Estimates, from a fitted model

Columns: ML-estimated band gap [eV]; ML-estimated polycrystalline bulk modulus [GPa]
La2ZnO4 4.2 116
Zn2AgBTe4 1.9 54
Ge0.19Sr0.81Se0.9O0.1 2.3 45.7
Lu0.6Tb0.4VO4 3.6 136
KHgGe3S3N3 2.6 41.2
AgAs2O6 1.8 121
CsAgZrS3 1.8 36.2
Y3CoAlS7 1.6 70
BeCd4Te5 (space group I-4, tetragonal) 1.9 45.4
SrFeClO2 2.1 65
MnGa1.92Al0.08S4 3.5 50
Ag2ZrTe3 (space group C2/m, monoclinic) 0.43 37.3
NdCrMoO6 1.8 120
YHO2 5.8 103
Tl2Ge2Hg3S8 2.4 29.5
Rb1.54Cu0.36Ti7.64O16 2.8 136